# Values estimated by a neural network for possibly hypothetical materials

Calculations on monoclinic La2PbSb3Nb2 (C2/m, #12) with ML-r²SCAN+rVV10 yield a predicted band gap E_g of 0.00 eV.

With ML-HSE06, we obtain for a S-site vacancy in stannite-type Ag2ZnSnS4 (remark: further charges may be stable) a donor level (+1/0) above E_v of 0.25 eV.

With ML-r2SCAN, we obtain for orthorhombic Er2Sb3As2Ru6 (Amm2, #38) a shear elastic modulus of 73 GPa.

Calculations on orthorhombic Ca6La6AlIn4Ir (Cmc2_1, #36) with ML-r2SCAN yield an intraband plasma frequency of 1.33 eV.

Calculations on the TaN (110)/1L-Bi2Se3 contact with ML-r²SCAN+rVV10 yield an unrelaxed work of adhesion of 4.51 J m⁻².

Calculations on the (103) surface plane of tetragonal CdAl2S4 (I-42m, #121) with ML-r²SCAN+rVV10 yield a valence band maximum below the vacuum level of 6.74 eV.

With ML-r²SCAN+rVV10, we obtain for the (011) surface plane of monoclinic Rb3ScBr6 (P2_1/c, #14) (from the bulk band edges) a valence band maximum below the vacuum level of 6.28 eV.

With ML-r²SCAN+rVV10 with HSE06 band edges, we obtain for the MoSi2 (110)/1L-ZrS3 contact (remark: this method failed a lab check) an n-type barrier height of 0.10 eV.

With ML-r2SCAN, we obtain for orthorhombic Ga2CS (Pmn2_1, #31) a high-frequency relative permittivity of 7.40.

With ML-r2SCAN, we obtain for the (001) surface of SrDy2O4 (Pnma) a surface energy of 1.06 J m⁻².

Calculations on triclinic C11H17NO3 (P1, #1) with ML-r2SCAN yield a bulk modulus B of 11.4 GPa.

With ML-HSE06, we obtain for amorphous Al2O3/Sc2O3-doped SiO2 (10.5 mol% Al2O3 and 5.8 mol% Sc2O3) (remark: a learned potential made the glass) a predicted E_g (with band tails) of 5.78 eV.